Estimated by a model fitted to DFT

When a defect pair of a substitutional Mg atom and a substitutional Pt atom in Si is calculated with estimated HSE, the association energy (Mg_Si′ + Pt_Si× → (Mg_Si-Pt_Si)′, > 0 is attractive) is 1.67 eV.
We ran ML-estimated HSE on a defect pair of an As-for-Hf substitution and a Te-for-O substitution in monoclinic HfO₂ and found that its association energy (Fermi level at the host's own trapped hole's level, > 0 is attractive) is -0.86 eV.